Surrogate-model predictions

wurtzite beryllium oxide, substitutional F on the O site complexed with substitutional N on the O site (F_{O}–N_{O}) by ML-estimated HSE06 (remark: shallow levels aren't counted) => transition level above valence band (0/-2) 8.44 eV